Ta (space group No. 229), single magnesium impurity atom
functional: ML-r2SCAN
impurity solution energy relative to its pure element: 1.17 eV